Approximate values: calculated results with some random noise added.

For reference, the approximate DFT (r2SCAN) segregation energy (from the interior of Si) for interstitial H at the Ge/Si(110) interface (1.59×10¹⁴ cm⁻²) is about 0.1 eV.
Property: segregation energy (from the interior of Si0.75Ge0.25); system: In substituting for Ge or Si at the Si/Si0.75Ge0.25(001) interface (0.83×10¹⁴ cm⁻²) (remark: the alloy is an ordered stand-in); approximate DFT (r2SCAN) value: 0.1 eV.
Modelling Ga incorporated on Ge or Si sites at the boundary between the Si0.5Ge0.5 layer and the underlying Si(110) (0.6×10¹⁴ cm⁻²) (remark: the alloy is an ordered stand-in) with approximate DFT (r2SCAN), one finds that the segregation energy (from the interior of Si0.5Ge0.5) is 0.1 eV.
For the segregation energy (from the interior of GaN) of O in place of N at the interface of Al0.25Ga0.75N on GaN(0001) (0.95×10¹⁴ per cm²), approximate DFT (r2SCAN) yields 0.1 eV.
As for substitutional Te on Ge or Si sites at the Si0.5Ge0.5/Ge(001) interface (1.55×10¹⁴ cm⁻²) (remark: the alloy is an ordered stand-in), the segregation energy (from the interior of Ge) with approximate DFT (r2SCAN) comes out at -0.18 eV.
